Estimates from a network trained on simulations for real and hypothetical materials (not calculations).

compound; space group; theory; shear modulus [GPa]
tetragonal InAg2SrS4; I-42m, #121; ML-r2SCAN+D4; 20.7
Fe2CoPb; Cmcm; ML-r2SCAN; 33.2